Machine-learning estimates, not calculations

| formula | method | remark | work of separation [J/m²] |
|---|---|---|---|
| Pd(001) on top of NaF(110) | surrogate r2SCAN+rVV10 | this method failed a lab check: a work of adhesion's change between two substrates | 0.7 |
| cubic Nb3Sn(110)/CsCl-type TiRe(100) | surrogate r2SCAN+rVV10 | - | 6.12 |
| tetragonal Sn(100)/cubic TlBr(110) | surrogate r2SCAN+rVV10 | this method failed a lab check: work of separation | 0.42 |
| P-6m2 TaN(10-10) on Pbcm CaNb2O4(010) | surrogate r2SCAN+rVV10 | this method failed a lab check: work of separation | 1.46 |
| orthorhombic BiTi8O7(010)/orthorhombic AgCu2PS4(010) | surrogate r2SCAN+rVV10 | this method failed a lab check: work of separation | 1.12 |
| Fm-3m NaBr(110) on Pna21 BiInO3(100) | surrogate r2SCAN+rVV10 | - | 0.81 |
| B1 LaBi(100)/rutile-type IrO2(100) | surrogate r2SCAN+rVV10 | - | 2.57 |
| R-3m MoB2(10-14) on Cmcm Pd3S(111) | surrogate r2SCAN+rVV10 | - | 3.25 |
| cubic Ba3SnO(111)/tetragonal NbRu(101) | surrogate r2SCAN+rVV10 | - | 2.22 |
| CaF2-type NiSi2(110)/hexagonal LiO(0001) | surrogate r2SCAN+rVV10 | this method failed a lab check: work of separation | 0.85 |
| R-3m Pt3Te4(0001) on Fd-3m ZnAl2S4(111) | surrogate r2SCAN+rVV10 | this method failed a lab check: work of separation | 0.72 |
| hexagonal MoP(10-11)/tetragonal Sn(100) | surrogate r2SCAN+rVV10 | - | 2.22 |
| hexagonal NbN(10-10)/full-Heusler Co2FeAl(100) | surrogate r2SCAN+rVV10 | - | 3.95 |
| hexagonal NbAu2(11-20)/orthorhombic ScAlN2(110) [wurtzite (10-10)] | surrogate r2SCAN+rVV10 | this method failed a lab check: work of separation | 2.4 |
| cubic LaRh2(111)/MgCu2-type ScNi2(110) | surrogate r2SCAN+rVV10 | - | 3.25 |
| hexagonal PtSn(10-11)/NaCl-type InTe(111) | surrogate r2SCAN+rVV10 | - | 1.75 |
| orthorhombic Pd3B(010)/orthorhombic BeSiN2(100) | surrogate r2SCAN+rVV10 | this method failed a lab check: work of separation | 2.49 |
| mullite-type Bi2Al4O9(100)/orthorhombic LaRhO3(100) | surrogate r2SCAN+rVV10 | - | 0.9 |
| hexagonal Tc(0001)/face-centered cubic Rh(110) | surrogate r2SCAN+rVV10 | - | 4.88 |
| P4132 Nb3Al2C(100) on P213 PdGa(100) | surrogate r2SCAN+rVV10 | - | 3.32 |
| hexagonal WN(10-10)/cubic NbC(100) | surrogate r2SCAN+rVV10 | - | 1.06 |
| B2 SmRh(110)/cubic CdS(110) | surrogate r2SCAN+rVV10 | this method failed a lab check: work of separation | 1.74 |
| Fm-3m ThGe(100) on I-42d CdSnAs2(100) | surrogate r2SCAN+rVV10 | this method failed a lab check: work of separation | 1.28 |
| rhombohedral PdCoO2(0001)/trigonal SnSe2(0001) | surrogate r2SCAN+rVV10 | this method failed a lab check: work of separation | 2.62 |